Compound & Space group & Theory & Result \\
\hline
TiNbWIn & Pmmm, no. 47 & ML-DFT-r2SCAN & cohesion energy 5.4 eV per atom \\
Cu₅PtGa₆ & Immm, no. 71 & ML-DFT-r2SCAN & σ_abs/V for a small spherical nanoparticle in water at λ = 700–1350 nm 2.7 μm²/μm³ \\